Machine-learning estimates, not calculations

alpha-CaF2, V_{F}–Si_{Ca} / estimated hybrid DFT (HSE06) / complex binding energy (positive means attraction) for (Si_{Ca}–V_{F})^1- formed from Si_{Ca}^1- + V_{F}^0: 1.57 eV
zincite (ZnO), Ga_{Zn}–Cd_{Zn} / ML-hybrid DFT (HSE06) / complex binding energy (positive means attraction) for (Cd_{Zn}–Ga_{Zn})^1+ formed from Cd_{Zn}^0 + Ga_{Zn}^1+: 0.07 eV
monoclinic HfZrO4 (space group Pc), N_{O}–In_{Zr}, chemically ordered alloy / ML-hybrid DFT (HSE06) / complex binding energy (positive means attraction) for neutral pair from neutral constituents: 1.67 eV
zinc-blende AlAs (space group F-43m), Ca on Al's site next to interstitial Be / ML-hybrid DFT (HSE06) / complex binding energy (positive means attraction) for (Ca_{Al}–Be_{i})^1+ formed from Ca_{Al}^1- + Be_{i}^2+: 1.33 eV
Si2N2O (space group Cmc21), Ga on Si's site next to interstitial C / ML-estimated hybrid DFT (HSE06) / complex binding energy (positive means attraction) for E_F = E_v + E_g/2: 0.32 eV
2H-MoS2, La_{Mo}–Cu_{Mo} / ML-predicted hybrid DFT (HSE06) / complex binding energy (positive means attraction) for n-type limit, E_F = E_c: -0.2 eV
4H-SiC, Mn_{i}–P_{C} / estimated hybrid DFT (HSE06) / complex binding energy (positive means attraction) for neutral pair from neutral constituents: 0.65 eV
theta-Al2O3, In_{Al}–Be_{Al} / ML-predicted hybrid DFT (HSE06) / complex binding energy (positive means attraction) for neutral pair from neutral constituents: 0.11 eV
anatase TiO2, F_{i}–Sn_{Ti} / surrogate hybrid DFT (HSE06) / complex binding energy (positive means attraction) for (Sn_{Ti}–F_{i})^1- formed from Sn_{Ti}^0 + F_{i}^1-: 0.03 eV
wurtzite GaN, Na_{i}–Sc_{Ga} / ML-predicted hybrid DFT (HSE06) / complex binding energy (positive means attraction) for (Sc_{Ga}–Na_{i})^1+ formed from Sc_{Ga}^0 + Na_{i}^1+: 0.11 eV
monoclinic HfO2 (space group P21/c), Ni_{i}–Ti_{Hf} / ML-estimated hybrid DFT (HSE06) / complex binding energy (positive means attraction) for (Ti_{Hf}–Ni_{i})^2- formed from Ti_{Hf}^2- + Ni_{i}^0: 0.66 eV
zinc blende SiGe, N_{i}–Pt_{Ge}, chemically ordered alloy / surrogate hybrid DFT (HSE06) / complex binding energy (positive means attraction) for (Pt_{Ge}–N_{i})^1- formed from Pt_{Ge}^0 + N_{i}^1-: 1.07 eV
h-BN, Y_{B}–Sn_{B} / estimated hybrid DFT (HSE06) / complex binding energy (positive means attraction) for (Sn_{B}–Y_{B})^2+ formed from Sn_{B}^1+ + Y_{B}^1+: -0.04 eV
rutile GeO2 (space group P42/mnm), P_{O}–Ga_{Ge} / ML-predicted hybrid DFT (HSE06) / complex binding energy (positive means attraction) for (Ga_{Ge}–P_{O})^0 formed from Ga_{Ge}^1- + P_{O}^1+: 0.57 eV
monoclinic ZrO2 (space group P21/c), Ba on Zr's site next to Be on Zr's site / ML-estimated hybrid DFT (HSE06) / complex binding energy (positive means attraction) for (Ba_{Zr}–Be_{Zr})^4- formed from Ba_{Zr}^2- + Be_{Zr}^2-: 0.28 eV
sphalerite ZnTe, Li_{i}–Sn_{Zn} / ML-estimated hybrid DFT (HSE06) / complex binding energy (positive means attraction) for p-type limit, E_F = E_v: -0.66 eV